{"compound": "ClAg6Al2", "space_group": "P4/mmm", "method": "ML-r²SCAN", "largest principal plasma frequency [eV]": 6.29}
{"compound": "tetragonal MoNi₁₄V", "space_group": "P4/mmm, no. 123", "method": "ML-r²SCAN", "largest principal plasma frequency [eV]": 2.69}